Machine-learning estimates, not calculations

According to ML-DFT-HSE06, a nearest-neighbor P_Si–O_Si pair in quartz (silica) [P3221, #154] (remark: shallow levels aren't counted) has a transition level above valence band (+1/0) of 3.78 eV.
At the ML-estimated DFT-HSE06 level, P on O's site next to P on Zn's site in wurtzite ZnO [P63mc] (remark: shallow levels aren't counted) shows a transition level below conduction band (+2/0) of 0.3 eV.
At the ML-estimated DFT-HSE06 level, a nearest-neighbor C_i–Y_Al pair in theta-alumina shows a binding energy (positive if they attract) (Y_Al(0) + C_i(+2) → Y_Al–C_i(+2)) of 0.31 eV.
At the ML-DFT-HSE06 level, Co migration by the interstitial mechanism in SiC [F-43m] (3C, charge 0) shows a migration barrier of 1.8 eV.
According to ML-DFT-HSE06, Al on La's site next to Si on La's site in hexagonal La2O3 [P-3m1] (remark: shallow levels aren't counted) has a transition level above valence band (+2/+1) of 0.67 eV.
According to ML-estimated DFT-HSE06, a nearest-neighbor Si_Sn–Mg_Sn pair in rutile tin dioxide [P42/mnm, #136] has a binding energy (positive if they attract) (Fermi level at mid-gap) of 0.5 eV.
At the ML-estimated DFT-HSE06 level, a nearest-neighbor K_Si–C_Si pair in β-silicon nitride shows a binding energy (positive if they attract) (C_Si(0) + K_Si(0) → C_Si–K_Si(0)) of 2.25 eV.
According to surrogate DFT-HSE06, the complex formed by the vanadium interstitial and Hf-site Ca in monoclinic hafnium oxide [P21/c, #14] has a binding energy (positive if they attract) (Ca_Hf(-2) + vanadium_i(0) → Ca_Hf–vanadium_i(-2)) of 0.4 eV.
According to ML-predicted DFT-HSE06, Ru_i diffusion in zirconia [P21/c, #14] (monoclinic, +3 charge state) has a migration barrier of 3.05 eV.
According to ML-estimated DFT-HSE06, a nearest-neighbor Ge_Ga–Cl_N pair in wurtzite gallium nitride [P63mc, #186] has a binding energy (positive if they attract) (between neutral defects) of 0.55 eV.
At the estimated DFT-HSE06 level, In on B's site next to S on N's site in h-BN [P63/mmc] (remark: shallow levels aren't counted) shows a transition level above valence band (+1/0) of 3.48 eV.
At the ML-estimated DFT-HSE06 level, a nearest-neighbor S_O–La_Ge pair in argutite (germanium dioxide) (remark: shallow levels aren't counted) shows a transition level above valence band (+5/+3) of 0.56 eV.
According to estimated DFT-r2SCAN, I migration by the vacancy mechanism in GaP [F-43m] (zinc-blende, on P's site, paired with a vacancy of P, charge -1) has a migration barrier of 3.07 eV.
At the ML-DFT-HSE06 level, a nearest-neighbor Na_i–Ca_Zr pair in ordered Hf0.5Zr0.5O2 [Pc, #7] (atomically ordered alloy) shows a binding energy (positive if they attract) (between neutral defects) of 4.36 eV.
According to estimated DFT-r2SCAN, W_i diffusion in aluminum arsenide [F-43m, #216] (zinc-blende, +2 charge state) has a migration barrier of 1.47 eV.
According to estimated DFT-HSE06, a nearest-neighbor Si_C–Ga_C pair in carbon [Fd-3m, #227] has a binding energy (positive if they attract) (between neutral defects) of -0.99 eV.
At the estimated DFT-HSE06 level, a nearest-neighbor Cl_F–Cl_F pair in calcium fluoride [Fm-3m, #225] shows a binding energy (positive if they attract) (between neutral defects) of 0.58 eV.
According to ML-predicted DFT-HSE06, a nearest-neighbor Hf_Be–F_O pair in α-beryllium oxide (remark: shallow levels aren't counted) has a transition level below conduction band (+3/+1) of 4.42 eV.
At the ML-predicted DFT-HSE06 level, a nearest-neighbor P_In–Lu_In pair in zinc-blende indium phosphide (remark: shallow levels aren't counted) shows a transition level below conduction band (+1/0) of 0.34 eV.
According to ML-DFT-HSE06, interstitial Be next to interstitial Cu in rutile TiO2 [P42/mnm] has a binding energy (positive if they attract) (Fermi level at mid-gap) of 0.18 eV.
At the ML-predicted DFT-HSE06 level, a nearest-neighbor Sc_Al–Mg_Al pair in 2H-aluminum nitride (remark: shallow levels aren't counted) shows a transition level above valence band (0/-1) of 0.72 eV.
At the ML-DFT-HSE06 level, a nearest-neighbor Co_i–Zn_Ga pair in CuAu-type In0.5Ga0.5As (atomically ordered alloy) (remark: shallow levels aren't counted) shows a transition level above valence band (+1/0) of 0.36 eV.
At the estimated DFT-HSE06 level, a nearest-neighbor Si_i–Ru_Si pair in c-silicon (remark: shallow levels aren't counted) shows a transition level above valence band (+2/+1) of 0.05 eV.
At the ML-predicted DFT-HSE06 level, a nearest-neighbor Ga_i–Ba_Ga pair in monoclinic gallium oxide (remark: shallow levels aren't counted) shows a transition level above valence band (+2/0) of 4.04 eV.
According to ML-predicted DFT-HSE06, Ag on W's site next to Fe on W's site in 2H-WSe2 [P63/mmc] has a binding energy (positive if they attract) (between neutral defects) of 0.31 eV.
According to ML-predicted DFT-HSE06, Mo on In's site next to Si on O's site in bixbyite In2O3 [Ia-3] has a binding energy (positive if they attract) (Mo_In(+3) + Si_O(+4) → Mo_In–Si_O(+7)) of -3.07 eV.
At the ML-predicted DFT-r2SCAN level, Ta migration by the interstitial mechanism in Cu2O [Pn-3m] (cuprite, charge +5) shows a migration barrier of 1.27 eV.
According to surrogate DFT-r2SCAN, Zr_i diffusion in cadmium telluride [F-43m, #216] (zinc-blende, +4 charge state) has a migration barrier of 1.57 eV.
According to estimated DFT-r2SCAN, Se_i diffusion in disilicon dinitride oxide [Cmc21, #36] (orthorhombic, +2 charge state) has a migration barrier of 0.94 eV.
At the estimated DFT-HSE06 level, a nearest-neighbor S_O–La_In pair in IGZO [P2/m, #10] (atomically ordered alloy) shows a binding energy (positive if they attract) (La_In(0) + S_O(0) → La_In–S_O(0)) of -0.06 eV.
At the ML-estimated DFT-HSE06 level, a nearest-neighbor Fe_Y–Cu_Y pair in cubic yttrium oxide shows a binding energy (positive if they attract) (Cu_Y(-2) + Fe_Y(-1) → Cu_Y–Fe_Y(-3)) of -0.11 eV.
At the surrogate DFT-HSE06 level, a nearest-neighbor Sr_Ga–O_As pair in cubic gallium arsenide shows a binding energy (positive if they attract) (between neutral defects) of 2.67 eV.